# Learned estimates of DFT results for materials that may not exist (not calculations)

We ran ML-r2SCANh on MgBiSiS4 (space group P4/nnc) and found that its formation energy per atom is -0.88 eV/atom.